ML estimates (not simulated directly):

[ML-r2SCAN] Mg2Co3CAsS7 in Pmn21: modulus of rigidity = 35 GPa